Surrogate-model predictions

We ran ML-predicted r2SCAN+rVV10 on PbTi$_3$O$_7$(100)/NaCl(110) and found that its work of separation is 0.6 J m⁻².